Estimates, from a fitted model

For each compound: ML-estimated band gap [eV]; ML-estimated bulk modulus [GPa]; ML-estimated formation enthalpy [eV/atom]
BiCo₀.₉₅Mn₀.₀₅O₃: 1.7, 90, -1.28
La₃.₅Sb₂₂.₅S₃₈: 1.5, 34, -0.55
RbTeCl₂F: 2.6, 15, -1.59
Al₁.₇Ga₀.₃S: 1.4, 64, -0.64
Ba₂Al₂Se₅: 3.3, 34, -1.73
Rh₀.₂₅Sc₀.₇₅F₃: 4.0, 65, -3.62
Rb₂PCuSe₄: 1.9, 20, -0.76
K₃Nb₂AsS₁₁: 2.1, 20, -0.91
FeTeAs₂: 0.38, 67, -0.21
Ca₂PBrO₄: 6.5, 69, -3.10
K₅Zn₃.₄Ca₀.₆H₄Sn₅S₁₇N: 2.7, 24, -0.83
orthorhombic GdSeBO₂ (Cmc2₁, no. 36): 3.3, 52, -2.68
K₀.₀₂Na₀.₉₈AuSe₂: 1.3, 25, -0.52
InGaCN₃: 2.9, 80, -0.16
NaTa₂AsS₁₀: 1.9, 22, -0.70
orthorhombic Cs₈SiS₆ (Pna2₁, no. 33): 3.1, 16, -1.34
Cs2SnBr4.36F1.64: 3.1, 11, -1.84
Ge₀.₀₂Ca₀.₉₈Se: 4.0, 53, -2.27
I-42d LiYSe2: 2.9, 42, -1.92
Sm0.9Er0.1F3: 9.4, 90, -4.39
hexagonal GaN₀.₉₇Sb₀.₀₃ (P6₃mc, no. 186): 2.5, 190, -0.67
monoclinic NaTbCr₂O₈ (P2₁/c, no. 14): 2.4, 71, -2.31
GaNbV₃Se₈: 0.17, 80, -0.90
Ba₉Be₂Bi₃S₉F₁₃: 2.3, 48, -2.78
NaNb2Te10As: 0.56, 28, -0.37
Fe0.32Ti1.98V0.02S4: 0.28, 67, -1.41
CaZnO₂: 4.4, 110, -2.52
orthorhombic PrYbSe₂.₉₄S₀.₀₆ (Cmcm, no. 63): 1.4, 69, -2.05
Ag2AlBS4: 3.4, 80, -0.65
InP3S9: 2.7, 16, -0.38
AlB₂P₃: 2.1, 130, -0.52
In₁.₇₈Cu₀.₂₂S₂.₈: 1.6, 63, -0.70